Neural-network predictions for materials that may not exist

trigonal AgAl3Ti2O9 (P-3m1) / ML-r²SCAN shifted to the HSE06 gap / refractive index at long wavelengths 2.03